Crystal, Space group, Theory, Electrical resistivity at 300 K [μΩ-cm]
Ba3Au4In4, Immm, ML-r2SCAN, 56
cubic B₆Ni₂₁Y₂, Fm3̄m, ML-r2SCAN, 23
hexagonal N₂TaV, P6̄m2, ML-r2SCAN, 32
tetragonal GeSn₇, P4/mmm, ML-r2SCAN, 19
cubic Cu₂Mo₃N, P4₁32, ML-r2SCAN, 96
cubic LiNbZn₆, Fm3̄m, ML-r2SCAN, 18
rhombohedral Pd₃Se₂, R32, ML-PBEsol with spin–orbit coupling, 23
orthorhombic Ge₆HfZr, Pmc2₁, ML-PBEsol with spin–orbit coupling, 30
tetragonal C₂Cr₂Er₅Ge₃V, P4/mmm, ML-r2SCAN, 84
rhombohedral N₅Ti₃Zr₇, R3̄m, ML-PBEsol, 61
TaV2Mn, Ama2, ML-r2SCAN, 50
monoclinic Ba₂Bi₄In₂Y, C2/m, ML-PBEsol with spin–orbit coupling, 76